Dy₆YScO₁₂ [P1̄], Dy vacancy defect (v_Dy), defect formation energy minimized over growth conditions / ML-r2SCAN with HSE06 band edges (remark: further charges may be stable) / midgap formation energy: 1.88 eV